# Values estimated by a neural network for real and hypothetical materials

## Cs(111) grown on Bi4Si3O12(100)
ML-r2SCAN+rVV10 results
remark: this method failed a lab check
ideal work of separation (W_sep): 1.2 J m-2

## Cu(110) grown on RbYS2(10-11)
ML-r2SCAN+rVV10 results
remark: this method failed a lab check
ideal work of separation (W_sep): 0.8 J m-2